# Properties predicted by machine learning for materials that may not exist

Calculations on Al$_{4}$Ga$_{2}$O$_{9}$ (Pnma, No. 62) with ML-hybrid DFT (HSE06) yield an ion-clamped dielectric constant of 3.1.

Calculations on an isolated Co solute atom in A15 tungsten with ML-DFT (r2SCAN) yield a solution energy relative to the elemental solute of 0.8 eV.

Calculations on Ca2Y2O5 (P-3m1) with ML-r²SCAN+rVV10 yield a formation energy of -3.6 eV per atom.

With ML-r²SCAN+rVV10, we obtain for Al$_{15}$BC$_{8}$S$_{8}$ (C2, No. 5) a mean κ$_{lat}$ at 300 K with no phonon–isotope scattering (r2SCAN phonon BTE) of 47 W/mK.